Learned estimates of DFT results for real and hypothetical materials

compound  space group  case  functional  ionization energy [eV]
RbK2Cu3P2  #166  (0001) surface plane  ML-r²SCAN  1.78
scandium aluminate  #148  (0001) surface plane  ML-r²SCAN  5.69
calcium hexafluorozirconate  #148  (10-11) surface plane  ML-r2SCAN+rVV10  9.56
LiNpPaSiO8  #1  (103) surface plane  ML-r²SCAN  6.39
Ge2As2Se5  #164  (0001) surface plane  ML-r2SCAN+D4  5.21
CaLaCuGaO5  #8  (010) surface plane  ML-r²SCAN  5.59
Y2PuTl4Co2Se9  #14  (011) surface plane  ML-r2SCAN+rVV10  4.95
Be2HfO4  #121  (110) surface plane  ML-r²SCAN  7.31